Estimated by a model fitted to DFT

Within ML-predicted r²SCAN+rVV10, I4/mmm XeF2(101) on P-43m Cu3VSe4(100) is found to have an ideal work of separation (W_sep) of 0.49 J m-2.

Within ML-predicted r²SCAN+rVV10, fcc Pt(111) covered by tetragonal Hf₂Si(101) is found to have an ideal work of separation (W_sep) of 5.57 J m-2.

hcp Os(0001) covered by orthorhombic Ti₉Se₂(010) was studied in ML-predicted r²SCAN+rVV10, where its ideal work of separation (W_sep) equals 3.58 J m-2.

hexagonal ZrNi₃(101̄0) covered by cubic VN(100) was studied in ML-predicted r²SCAN+rVV10, where its ideal work of separation (W_sep) equals 2.73 J m-2.

tetragonal NdOBr(001) covered by Pu2C3-type Y₂C₃(100) was studied in ML-predicted r²SCAN+rVV10 (remark: this method failed a lab check: work of separation), where its ideal work of separation (W_sep) equals 0.62 J m-2.

cubic V₃Ge(100) covered by rock-salt GdSb(100) was studied in ML-predicted r²SCAN+rVV10, where its ideal work of separation (W_sep) equals 2.38 J m-2.

Within ML-predicted r²SCAN+rVV10, monoclinic Bi₂In₄S₉(001) covered by perovskite Ti₃AlN(110) (remark: this method failed a lab check: work of separation) is found to have an ideal work of separation (W_sep) of 3.39 J m-2.

tetragonal HfO₂(100) covered by tetragonal MoO₂(001) was studied in ML-predicted r²SCAN+rVV10 (remark: this method failed a lab check: work of separation), where its ideal work of separation (W_sep) equals 1.66 J m-2.

Within ML-predicted r²SCAN+rVV10, A15 Nb₃Au(100) covered by cubic LaNi₂(110) is found to have an ideal work of separation (W_sep) of 3.41 J m-2.

Within ML-predicted r²SCAN+rVV10, Cd(0001) bonded to B-terminated MgB₂(0001) (aluminium diboride type) (remark: this method has passed no lab check, and failed one on pairs that react) is found to have a separation work of 2.14 J m-2.

hexagonal InN(0001)A covered by cubic PtAl(111) was studied in ML-predicted r²SCAN+rVV10 (remark: this method failed a lab check: work of separation), where its ideal work of separation (W_sep) equals 3.6 J m-2.

Within ML-predicted r²SCAN+rVV10, Fm-3m Co2FeAl(110) on Pm-3m HoTl(100) is found to have an ideal work of separation (W_sep) of 3.23 J m-2.